Surrogate-model predictions

CoPt(001) on top of CuGaSe2(110) / ML-r²SCAN+rVV10 (remark: this method failed a lab check: work of separation) / ideal work of separation 2.38 J m-2